Estimates from a network trained on simulations for known or invented materials (not first-principles results).

Task: estimate the ML-r2SCAN+U+rVV10 result for Ag3SiO4 (Cccm, orthorhombic).
Answer: modulus of elasticity in shear 19.7 GPa

Q: What does ML-r2SCAN+rVV10 with HSE06 band edges give for Au (001) on a MgSiN2 (010) substrate?
A: The barrier height Φ_Bn is 3.33 eV.

Task: estimate the ML-r2SCAN+D3 result for a-As33Ga16Se34Te17 (remark: a learned potential made the glass).
Answer: estimated E_g (without band tails) 1.35 eV

Task: estimate the ML-HSE06+D3 result for CrN2H6SeCl (P21/c, monoclinic).
Answer: estimated bandgap energy 3.32 eV

Q: What does ML-r2SCAN+rVV10 with HSE06 band edges give for Pbcm CaNb2O4(100) on F-43m ZnS(110)?
A: The valence band step from ZnS to CaNb2O4 is 2.45 eV.

Task: estimate the ML-r2SCAN+rVV10 with HSE06 band edges result for a PbSe (110) [Fm-3m]/Ga2Se3 (010) [Cc] junction.
Answer: valence band step from Ga2Se3 to PbSe 0.57 eV

Task: estimate the ML-r²SCAN result for amorphous 75.8SnO2-14.9Ga2O3-9.3In2O3 (mol%) (remark: a learned potential made the glass).
Answer: static relative permittivity 14.3

Task: estimate the ML-r2SCAN with HSE06 band edges result for a Cr-for-Au substitution (CrAu) in Bi2Mo3Au6C3O21 (P42/nnm, tetragonal) (remark: further charges may be stable).
Answer: E(+/0) - E_VBM 1.44 eV

Q: What does ML-HSE06 + SOC give for the GaSb/GaSb0.5As0.5 heterojunction, strained to In0.6875Al0.3125As (001) (remark: this method failed a lab check)?
A: The valence band step from GaAs0.5Sb0.5 to GaSb is 0.35 eV.

Task: estimate the ML-r2SCAN with HSE06 band edges result for Ru2Si on CdTe(001) (remark: this method failed a lab check).
Answer: barrier height Φ_Bn 0.49 eV

Task: estimate the ML-HSE06 result for C14H14N4O4 (P-1, triclinic).
Answer: estimated bandgap energy 3.35 eV

Task: estimate the ML-r2SCAN+U result for a neutral missing O atom (VO) in BaMn2O3 (P1, triclinic) (O-rich regime).
Answer: formation energy E_f 4.84 eV